Approximate values: calculated results with some random noise added.

Based on approximate r2SCAN, the migration energy along [0 0 1] for germanium diffusing interstitially in zircon-type ZrSiO<sub>4</sub> (+4 charge state) (remark: r2SCAN's barrier changed by +0.51 eV from the smaller supercell to the larger, so it may not be converged in the cell's size) is estimated at about 1.5 eV.
Our approximate r2SCAN estimate of the migration energy along [0 0 1] for V<sub>Hf</sub>-mediated La<sub>Hf</sub> diffusion in monoclinic hafnium oxide (-5 charge state) is about 2.99 eV.
In the case of germanium diffusing interstitially in β-silicon nitride (+2 charge state), the migration energy along [0 0 1] from approximate r2SCAN is about 0.13 eV.
The migration energy along [0 0 1] that approximate r2SCAN assigns to tin diffusing interstitially in polar orthorhombic hafnium oxide (+4 charge state) (remark: r2SCAN's barrier changed by +0.41 eV from the smaller supercell to the larger, so it may not be converged in the cell's size) is about 2.78 eV.
System: zinc diffusing interstitially in hexagonal boron nitride (neutral); functional: approximate HSE06; 2D migration barrier in the (0 0 1) plane: 0.19 eV.
